Estimated by a model fitted to DFT

Within surrogate r²SCAN+rVV10, tetragonal tin(101) on top of rhombohedral HgIn(11-20) is found to have an interface separation energy of 0.98 J m-2.
cubic terbium arsenide (100) on top of tetragonal Ba3TiS5(001) was studied in surrogate r²SCAN+rVV10 (remark: this method failed a lab check: work of separation), where its interface separation energy equals 0.7 J m-2.
P63/mmc Re(10-10) on R-3m B6O(0001) was studied in surrogate r²SCAN+rVV10 (remark: this method failed a lab check: work of separation), where its interface separation energy equals 4.84 J m-2.
hexagonal iron monostannide (0001) on top of hexagonal SrIn2P2(0001) was studied in surrogate r²SCAN+rVV10 (remark: this method failed a lab check: work of separation), where its interface separation energy equals 1.96 J m-2.
Within surrogate r²SCAN+rVV10, rhombohedral barium hexafluorotitanate (10-10) on top of orthorhombic zinc silicon nitride (010) is found to have an interface separation energy of 1.47 J m-2.
Within surrogate r²SCAN+rVV10, cubic vanadium(111) on top of cubic LuRh2(110) is found to have an interface separation energy of 5.24 J m-2.
Within surrogate r²SCAN+rVV10, rhombohedral germanium telluride (11-20) on top of monoclinic Cu2SiS3(010) is found to have an interface separation energy of 0.37 J m-2.
Within surrogate r²SCAN+rVV10, tetragonal niobium phosphide (103) on top of hexagonal copper(II) sulfide (0001) is found to have an interface separation energy of 1.5 J m-2.